Estimates for ideal, clean interfaces

formula; theory; remark; result
TeO₃(011̄2) (R3̄c) with an AuZn(100) (Pm3̄m) overlayer; ML-predicted r2SCAN+rVV10; this method failed a lab check: work of separation; work of interfacial separation 3.8 J/m²
Co₂B(101) (I4/mcm) with an IrO₂(110) (P4₂/mnm) overlayer; ML-predicted r2SCAN+rVV10; -; work of interfacial separation 2.9 J/m²
NbP(101) (I4₁md) with an IrGe₄(101̄1) (P3₁21) overlayer; ML-predicted r2SCAN+rVV10; -; work of interfacial separation 2.7 J/m²
Pm-3m LaB6(111) on P213 PdGa(111); ML-predicted r2SCAN+rVV10; -; work of interfacial separation 1.9 J/m²
Ba₅Nb₄O₁₅(0001) (P3̄m1) with a Li(111) (Im3̄m) overlayer; ML-predicted r2SCAN+rVV10; this method failed a lab check: work of separation; work of interfacial separation 1.5 J/m²
CdGeAs₂(110) (I4̄2d) with an YPt₃(110) (Pm3̄m) overlayer; ML-predicted r2SCAN+rVV10; this method failed a lab check: work of separation; work of interfacial separation 3.1 J/m²
Imm2 Cu2GeTe3(010) on P63/mmc Ru(10-11); ML-predicted r2SCAN+rVV10; -; work of interfacial separation 2.4 J/m²
ZrNi₃(0001) (P6₃/mmc) with a Ta₂N(0001) (P3̄1m) overlayer; ML-predicted r2SCAN+rVV10; -; work of interfacial separation 5 J/m²
Sr₃As₄(010) (Fdd2) with a Ti₂N(210) (P4₂/mnm) overlayer; ML-predicted r2SCAN+rVV10; this method failed a lab check: work of separation; work of interfacial separation 2.3 J/m²
GaF₃(011̄2) (R3̄c) with a Ca₂Pt₃O₈(0001) (R3̄m) overlayer; ML-predicted r2SCAN+rVV10; -; work of interfacial separation 0.7 J/m²
Pnnm CrB4(001) on P21/c MoO2(100); ML-predicted r2SCAN+rVV10; -; work of interfacial separation 2.6 J/m²
Fm-3m YH2(110) on P42/mnm MgF2(110); ML-predicted r2SCAN+rVV10; this method failed a lab check: work of separation; work of interfacial separation 1 J/m²
Au₂O₃(010) (Fdd2) with a CdF₂(110) (Fm3̄m) overlayer; ML-predicted r2SCAN+rVV10; -; work of interfacial separation 1.7 J/m²
RbErO₂(0001) (R3̄m) with a Rh(100) (Fm3̄m) overlayer; ML-predicted r2SCAN+rVV10; this method failed a lab check: work of separation; work of interfacial separation 0.5 J/m²
Si₃Ge(112) (P4̄m2) [diamond structure (110)] with a V₃B₂(100) (P4/mbm) overlayer; ML-predicted r2SCAN+rVV10; this method failed a lab check: work of separation; work of interfacial separation 3.7 J/m²
Bi₂TeO₆(010) (Cmce) with a GaP(110) (F4̄3m) overlayer; ML-predicted r2SCAN+rVV10; -; work of interfacial separation 1.4 J/m²
Im-3m Nb(110) on P21/c Ca3WO6(10-1); ML-predicted r2SCAN+rVV10; this method failed a lab check: work of separation; work of interfacial separation 2.3 J/m²
Pm-3m CuAu3(100) on Pnnm CuSe2(001); ML-predicted r2SCAN+rVV10; -; work of interfacial separation 1.8 J/m²
P63/mcm Sc5Ge3(10-10) on P-3m1 Ag2F(01-11); ML-predicted r2SCAN+rVV10; -; work of interfacial separation 3.4 J/m²
AuSn(101̄1) (P6₃/mmc) with a MgAg(100) (Pm3̄m) overlayer; ML-predicted r2SCAN+rVV10; -; work of interfacial separation 2.2 J/m²
Ba₂SnO₄(001) (I4/mmm) with a Cr₃C(001) (Pnma) overlayer; ML-predicted r2SCAN+rVV10; this method failed a lab check: work of separation; work of interfacial separation 1.6 J/m²
Ti₂AlC(0001) (P6₃/mmc) with a NdCd(100) (Pm3̄m) overlayer; ML-predicted r2SCAN+rVV10; -; work of interfacial separation 3 J/m²
Ca₂Ge(100) (Pnma) with a Nb₂C(100) (Pnma) overlayer; ML-predicted r2SCAN+rVV10; this method failed a lab check: work of separation; work of interfacial separation 2.2 J/m²
ZrMo₂(110) (Fd3̄m) with a Ta₂GaC(0001) (P6₃/mmc) overlayer; ML-predicted r2SCAN+rVV10; -; work of interfacial separation 4.6 J/m²
LuS(100) (Fm3̄m) with a WP₂(010) (Cmc2₁) overlayer; ML-predicted r2SCAN+rVV10; -; work of interfacial separation 1.9 J/m²
Ta₂AlC(0001) (P6₃/mmc) with a Pd₃B(001) (Pnma) overlayer; ML-predicted r2SCAN+rVV10; -; work of interfacial separation 4.5 J/m²
Si-terminated La₂SiO₅(010) (X1 oxyorthosilicate structure) covered by Na(110); ML-predicted r2SCAN+rVV10; this method failed a lab check: a work of adhesion's change between two substrates; work of separation (WoS) 0.6 J/m²
CaSO₄(100) (Cmcm) with a Ti₂AlN(101̄0) (P6₃/mmc) overlayer; ML-predicted r2SCAN+rVV10; this method failed a lab check: work of separation; work of interfacial separation 0.5 J/m²
Os(101̄0) (P6₃/mmc) with a Cr₃C(011) (Pnma) overlayer; ML-predicted r2SCAN+rVV10; -; work of interfacial separation 6.3 J/m²
Fm-3m Ca(100) on Pa-3 PtP2(100); ML-predicted r2SCAN+rVV10; this method failed a lab check: work of separation; work of interfacial separation 2.6 J/m²
InSb(100) (F4̄3m) with a TiAlN₂(001) (P4/mmm) [rock salt (100)] overlayer; ML-predicted r2SCAN+rVV10; this method failed a lab check: work of separation; work of interfacial separation 1.2 J/m²
Sb(0001) (R3̄m) with a MoO₂(101̄) (P2₁/c) overlayer; ML-predicted r2SCAN+rVV10; -; work of interfacial separation 0.3 J/m²